These calculated values have been blurred a little, so none is exact

Calculations on the 1NN complex of the Sr_Hf substitutional defect with Sc on the Hf sublattice in polar orthorhombic HfO2 with approximate HSE06 yield an association energy for Sc_Hf(-1) + Sr_Hf(0) → Sc_Hf–Sr_Hf(-1) of 0.33 eV.